Task: estimate the ML-r2SCAN+rVV10 result for Ba10Ac3Sc3Te16 [Pmn21].
Answer: modulus of rigidity (G) 18.8 GPa

Q: What does ML-GGA-PBEsol give for Li2SmYSiSn [P63mc]?
A: The bulk modulus is 59 GPa.

Task: estimate the ML-r2SCAN+rVV10 result for melt-quenched amorphous YSiMgOx (Y:Si:Mg = 39:34:27) (remark: a learned potential made the glass).
Answer: density ρ 3.87 g cm⁻³

Task: estimate the ML-r²SCAN result for O₃RaSi [C2/c].
Answer: static dielectric constant ε0 8.1